Output of a DFT surrogate for real and hypothetical materials (not first-principles results)

| Compound | Symmetry | System | Method | Remark | Result |
|---|---|---|---|---|---|
| Mg5MnO6 | C2/m | - | ML-r²SCAN+U | - | rate of change of the band gap with pressure 31 meV/GPa |
| CaLaMo2O6 | Pm | - | ML-r²SCAN+U | - | average volume per atom 12.8 Å3/atom |
| Sn2MnRh3 | R-3m | - | ML-r2SCAN | - | −ε′/ε″ (633 nm) 0.06 |
| trigonal Ga2NiRh3 | P-3m1 | - | ML-r2SCAN | - | ħω_p (max) 3.93 eV |
| tetragonal Ag2MgS4Zr(1 0 1) surface | I-4 | from the bulk band edges | ML-HSE06 | - | E_vac − E_CBM 3.98 eV |
| Ho3FeGaS7 | P63 | - | ML-r²SCAN and HSE06 | - | maximum longitudinal piezoelectric strain coefficient 11.5 pC/N |
| tetragonal BeF10Sr4 | I4/m | - | ML-r2SCAN | - | estimated Eg^dir (with SOC) 7.58 eV |
| BiNi2GeO6 | R3 | - | ML-r²SCAN+U | - | effective mass of holes in the c direction 5.8 mₑ |
| trigonal MnO6SnTe | P321 | - | ML-r²SCAN+U and HSE06 | - | maximum polar-mode LO frequency ωLO 755 cm-1 |
| rhombohedral GaMg4Ni2Ru | R-3m | - | ML-r2SCAN | - | magnetic polarization J 0.023 T |
| monoclinic scandium(III) sulfide(0 0 1) surface | P21/m | from the bulk band edges | ML-HSE06 | - | E_vac − E_CBM 4.10 eV |
| Sc3Y2PtIn3 | P-62m | - | ML-r2SCAN | - | ΔHf (incl. SOC) -0.73 eV per atom |
| hexagonal AlC2Fe4S | P-6m2 | - | ML-r2SCAN | - | Im ε_inter at ħω = 1.25 eV 27.5 |
| tetragonal K2PRbS4 | P-421c | - | ML-r²SCAN+rVV10 | - | mh* (ab plane) 2.37 mₑ |
| tetragonal Ba3O5Ti | I4/mcm | - | ML-r²SCAN+U | - | estimated band gap volume deformation potential 1.69 eV |
| rhombohedral Ba2La2OsRuSr4 | R-3m | - | ML-r2SCAN | - | average interband dielectric loss factor ε″ over the 800–2500 nm band 24.9 |
| HfSnN2 | R-3m | - | ML-r2SCAN | - | S-wave velocity VS 2.73 km/s |
| BaMg9Al3 | C2/m | - | ML-r2SCAN | - | T_lum (film thickness 10 nm) 18.6 % |
| monoclinic CdCu2SSe3Sn | Cm | In dopant on a Sn site | ML-HSE06 | further charges may be stable | charge-state transition level (+/0) under the CBM 0.81 eV |
| ScMg2Pd | Cmcm | - | ML-r2SCAN | - | total magnetic moment per atom 0.001 μB/atom |
| orthorhombic H8Mg2Zr | Imm2 | - | ML-r²SCAN shifted to the HSE06 gap | - | refractive index at 589 nm 2.31 |
| CaMgPt2 | Pmmm | - | ML-r2SCAN | - | mean sound speed 2.18 km/s |
| Mg4Mn6C5 | Pnnm | - | ML-r2SCAN | - | mean sound speed 4.42 km/s |
| monoclinic Fe3H2Ni3O9 | Pm | - | ML-r²SCAN+U shifted to the HSE06 gap | - | birefringence at a wavelength of 589 nm 0.109 |